# Properties predicted by machine learning for possibly hypothetical materials

| crystal | symmetry | system | functional | remark | result |
|---|---|---|---|---|---|
| non-crystalline La<sub>0.88</sub>In<sub>0.12</sub>O<sub>0.6</sub>N<sub>0.6</sub> | - | - | ML-r2SCAN | a learned potential made the glass | static dielectric constant 28.2 |
| Cs<sub>2</sub>Cu<sub>2</sub>ZrTe<sub>4</sub> | C222 | - | ML-r2SCAN+rVV10 | - | average electron effective mass 0.64 mₑ |
| Sb<sub>4</sub>O<sub>5</sub>Se | R-3m | - | ML-r2SCAN+rVV10 | - | bulk modulus B 35.3 GPa |
| SrAg2GeS4 | I222 | (001) surface | ML-r2SCAN | - | ionisation energy 5.39 eV |
| K<sub>2</sub>BaF<sub>6</sub> | P-3m1 | for T = 300 K | ML-r2SCAN | - | lattice contribution to thermal conductivity in the isotopically pure limit 1.09 W/m·K |
| Ba0.5Pb0.5Hf0.25Sn0.75O3/LaYO3 on BaSn0.75Ti0.25O3(001) | - | - | an ML model of a dielectric-dependent hybrid with spin–orbit coupling | this method failed a lab check | barrier height for holes going from Ba<sub>0.5</sub>Pb<sub>0.5</sub>Hf<sub>0.25</sub>Sn<sub>0.75</sub>O<sub>3</sub> to LaYO<sub>3</sub> 0.01 eV |
| Sc<sub>3</sub>AlB<sub>2</sub>N<sub>6</sub> | R3 | for T = 300 K | ML-r2SCAN | - | lattice contribution to thermal conductivity in the isotopically pure limit 12.7 W/m·K |
| non-crystalline Sr<sub>0.54</sub>Si<sub>0.46</sub>O<sub>0.82</sub>N<sub>0.42</sub> | - | - | an ML model of a learned potential | - | density 3.83 g/cm³ |